Machine-learning estimates, not calculations

Within ML-predicted hybrid DFT (HSE06), a defect pair of Sb replacing C and the Li interstitial (Sb_C–Li_i) in 4H-silicon carbide (remark: shallow levels aren't counted) is found to have a trap level Et − Ev (0/2+) of 2.47 eV. A defect pair of a substitutional Ag atom and a substitutional Mn atom (Ag_Si–Mn_Si) in Si (silicon) was studied in ML-hybrid DFT (HSE06) (remark: shallow levels aren't counted), where its trap level Et − Ev (0/+) equals 0.15 eV.